Learned estimates of DFT results for materials that may not exist.

ML-r2SCAN, against HSE06's band edges gives B at the Si position (B(Si)) in Zn2SiO4 (R-3) a deepest defect level measured from the nearest band edge of 2.26 eV.
ML-r2SCAN+rVV10, against HSE06's band edges gives La on Sr's site in Sr2PF (R-3m) a deepest defect level measured from the nearest band edge of 0.467 eV.
ML-r2SCAN, against HSE06's band edges predicts that K at the Ca position (K(Ca)) in Ca4TiO6 (Cc) has a deepest defect level measured from the nearest band edge of 1.20 eV.
ML-r2SCAN+rVV10, against HSE06's band edges predicts that B at the Sb position (B(Sb)) in CsSbO2 (C2/c) has a deepest defect level measured from the nearest band edge of 1.03 eV.
ML-r2SCAN, against HSE06's band edges gives Mn at the Ti position (Mn(Ti)) in Ca2TiSnO6 (P21/c) a deepest defect level measured from the nearest band edge of 1.69 eV.
ML-r2SCAN+rVV10, against HSE06's band edges predicts that Tl at the Ca position (Tl(Ca)) in Ca2MgH6 (R-3m) has a deepest defect level measured from the nearest band edge of 1.44 eV.
ML-r2SCAN+rVV10, against HSE06's band edges gives Y at the Mg position (Y(Mg)) in ordered Mg0.5Hg0.5O (R-3m) a deepest defect level measured from the nearest band edge of 0.53 eV.
ML-r2SCAN, against HSE06's band edges predicts that Cd at the Ge position (Cd(Ge)) in ZnGeP2 (I-42d) has a deepest defect level measured from the nearest band edge of 0.429 eV.
ML-r2SCAN, against HSE06's band edges gives O vacancy in Ba2TiO4 (P4122) a deepest defect level measured from the nearest band edge of 1.53 eV.
ML-r2SCAN, against HSE06's band edges predicts that an O vacancy defect (Vac(O)) in CaTa2O6 (P-31m) has a deepest defect level measured from the nearest band edge of 2.15 eV.
ML-r2SCAN, against HSE06's band edges gives Pd at the Ag position (Pd(Ag)) in wurtz-stannite Ag2CdSiS4 a deepest defect level measured from the nearest band edge of 0.80 eV.
ML-r2SCAN, against HSE06's band edges predicts that the H interstitial (H(i)) in ordered LiInTe0.5S1.5 (C2) has a deepest defect level measured from the nearest band edge of 0.76 eV.
ML-r2SCAN, against HSE06's band edges predicts that Mg on V's site in Sr2ErVO6 (C2/m) (remark: 4f levels left out) has a deepest defect level measured from the nearest band edge of 1.10 eV.
ML-r2SCAN, against HSE06's band edges predicts that interstitial H in Li5MgZnAs3 (P63mc) has a deepest defect level measured from the nearest band edge of 0.54 eV.
ML-r2SCAN+rVV10, against HSE06's band edges gives Sb at the S position (Sb(S)) in SrSI (C2/m) a deepest defect level measured from the nearest band edge of 1.56 eV.
ML-r2SCAN, against HSE06's band edges predicts that Au on Ga's site in GaN (P63mc) has a deepest defect level measured from the nearest band edge of 1.32 eV.
ML-r2SCAN, against HSE06's band edges gives As at the O position (As(O)) in Bi2(SeO3)2(SeO4) (C2/c) a deepest defect level measured from the nearest band edge of 2.38 eV.
ML-r2SCAN, against HSE06's band edges predicts that Sn at the Bi position (Sn(Bi)) in BaBi2Ta2O9 (Cmc21) has a deepest defect level measured from the nearest band edge of 1.39 eV.
ML-r2SCAN, against HSE06's band edges predicts that Sn at the C position (Sn(C)) in ZnH2C4O4 (C2/c) has a deepest defect level measured from the nearest band edge of 1.73 eV.
ML-r2SCAN+rVV10, against HSE06's band edges gives Mg at the Si position (Mg(Si)) in Ag2CdSiSe3Te (Cm) a deepest defect level measured from the nearest band edge of 0.366 eV.
ML-r2SCAN+rVV10, against HSE06's band edges gives Pd at the Ag position (Pd(Ag)) in AgZnAlTe3 (Cm) a deepest defect level measured from the nearest band edge of 0.481 eV.
ML-r2SCAN, against HSE06's band edges gives Pb on Bi's site in Bi24V2O41 (P222) a deepest defect level measured from the nearest band edge of 0.76 eV.
ML-r2SCAN+rVV10, against HSE06's band edges gives the Co interstitial (Co(i)) in Ta3TeI4Br3 (P63mc) a deepest defect level measured from the nearest band edge of 0.57 eV.
ML-r2SCAN, against HSE06's band edges gives Cu at the In position (Cu(In)) in ordered In0.5Al0.5N (Pmc21) a deepest defect level measured from the nearest band edge of 1.00 eV.
ML-r2SCAN+rVV10, against HSE06's band edges gives the H interstitial (H(i)) in WAs2S2 (Pc) a deepest defect level measured from the nearest band edge of 0.458 eV.
ML-r2SCAN+rVV10, against HSE06's band edges gives interstitial H in Cd3BeTe4 (I-42m) a deepest defect level measured from the nearest band edge of 0.88 eV.
ML-r2SCAN, against HSE06's band edges predicts that the H interstitial (H(i)) in La3YO6 (R-3) has a deepest defect level measured from the nearest band edge of 2.08 eV.
ML-r2SCAN, against HSE06's band edges predicts that Sc at the Ge position (Sc(Ge)) in ordered Sn0.875Ge0.125O2 (Immm) has a deepest defect level measured from the nearest band edge of 0.72 eV.
ML-r2SCAN, against HSE06's band edges predicts that Sr at the La position (Sr(La)) in La2MgO2Se2 (P-4m2) has a deepest defect level measured from the nearest band edge of 0.52 eV.
ML-r2SCAN, against HSE06's band edges gives the F interstitial (F(i)) in Zr3SiO8 (I-42m) a deepest defect level measured from the nearest band edge of 1.89 eV.
ML-r2SCAN+rVV10, against HSE06's band edges gives the H interstitial (H(i)) in PbSe (Cmcm) a deepest defect level measured from the nearest band edge of 0.237 eV.
ML-r2SCAN+rVV10, against HSE06's band edges predicts that Ni at the Ag position (Ni(Ag)) in SrAg2Se2 (Pa-3) has a deepest defect level measured from the nearest band edge of 0.490 eV.